Approximate values from a learned model for real and hypothetical materials (not calculations)

Nb₂Se₃/silicon(111) metal-semiconductor junction, with interfacial O; ML-r²SCAN; areal energy density of the interface -0.4 J m⁻²
amorphous Fe₀.₇₇P₀.₁₆B₀.₀₇; ML-r²SCAN (remark: a learned potential made the glass); mass density ρm 7.1 g/cm^3